According to ML-r2SCAN, VCr14Fe in Cmmm, No. 65 has a volumetric mass density of 6.79 g/cc.